Estimated by a model fitted to DFT

ML-estimated r2SCAN+rVV10 predicts that HfSi<sub>2</sub>(001) [Cmcm] covered by Pb(100) [Fm-3m] has a separation work of 1.34 J m⁻².